Surrogate-model predictions for possibly hypothetical materials (not simulated directly):

Calculations on AlGaN2(000-1) contacted by Ru2B3 with ML-r²SCAN yield an interface energy of 1.52 J/m².

Calculations on Ge(111) contacted by YSb with ML-r²SCAN yield an interface energy of 0.38 J/m².

Calculations on SiGe(110) contacted by LaZn5 with ML-r²SCAN yield an interface energy of 0.57 J/m².

Calculations on Rh3Se8 on diamond(001) with ML-r²SCAN yield an interface energy of 4.37 J/m².

With ML-r²SCAN, we obtain for AlN(000-1) contacted by TiTe an interface energy of 1.35 J/m².

Calculations on CdS(0001) contacted by NiP3 with ML-r²SCAN yield an interface energy of 0.87 J/m².

Calculations on GaSb(110) contacted by TaSi2 with ML-r²SCAN yield an interface energy of 1.53 J/m².

With ML-r²SCAN, we obtain for SiGe(001) contacted by Hf3Si2 an interface energy of 1.02 J/m².

With ML-r²SCAN, we obtain for O-terminated diamond(001) contacted by ScNi5 an interface energy of -3.40 J/m².

With ML-r²SCAN, we obtain for Ge(111) contacted by Au3In an interface energy of 0.35 J/m².

With ML-r²SCAN, we obtain for α-Ga2O3(0001) contacted by La4Rh3 an interface energy of -3.42 J/m².

With ML-r²SCAN, we obtain for Hf2Ga3 on InP(001) an interface energy of 0.35 J/m².

With ML-r²SCAN, we obtain for ZnO(10-10) contacted by VSi2 an interface energy of 1.37 J/m².

With ML-r²SCAN, we obtain for Si(111) contacted by Sc5Si3, with Se segregation an interface energy of 0.05 J/m².

Calculations on Ag3Sn on BP(001) with ML-r²SCAN yield an interface energy of 1.04 J/m².

With ML-r²SCAN, we obtain for c-BN(001) contacted by Mo2B an interface energy of 4.37 J/m².

Calculations on BAs(110) contacted by Fe2P with ML-r²SCAN yield an interface energy of 2.26 J/m².

With ML-r²SCAN, we obtain for Ni3Sn4 on AlP(001) an interface energy of 1.07 J/m².

With ML-r²SCAN, we obtain for GaP(110) contacted by Mo3P an interface energy of 1.15 J/m².

Calculations on Zn on Cd2SeTe(001) with ML-r²SCAN yield an interface energy of 0.39 J/m².

Calculations on Hf5Ga3 on InP(001) with ML-r²SCAN yield an interface energy of -0.51 J/m².

Calculations on AlN(000-1) contacted by Ta2AlC with ML-r²SCAN yield an interface energy of 1.18 J/m².

Calculations on TiAl on GaSb(110) with ML-r²SCAN yield an interface energy of 0.72 J/m².

With ML-r²SCAN, we obtain for CdZnTe2(001) contacted by ScCu an interface energy of -0.49 J/m².

Calculations on InAs(110) contacted by YAg with ML-r²SCAN yield an interface energy of -1.48 J/m².

Calculations on La5Si3 on F-terminated diamond(110) with ML-r²SCAN yield an interface energy of -4.94 J/m².

With ML-r²SCAN, we obtain for GaN(0001) contacted by PdH an interface energy of 0.32 J/m².

With ML-r²SCAN, we obtain for GaP(110) contacted by Ag an interface energy of 1.03 J/m².

With ML-r²SCAN, we obtain for InAlP2(110) contacted by Co an interface energy of 1.48 J/m².

With ML-r²SCAN, we obtain for HfSi2 on InAlAs2(110) an interface energy of 0.70 J/m².

With ML-r²SCAN, we obtain for 6H-SiC(0001) contacted by YGa6 an interface energy of 1.48 J/m².

Calculations on InP(001) contacted by Ti5Si3 with ML-r²SCAN yield an interface energy of 0.04 J/m².